Machine-learning estimates, not calculations

Im-3m Mo(110) on C2/m Pt3Si(10-1) by ML-r2SCAN+rVV10 -> work of separation 4.24 J/m^2
P6_3/mmc Dy(0001) deposited on I4/mmm VNi3(001) by ML-r2SCAN+rVV10 -> work of separation 3.97 J/m^2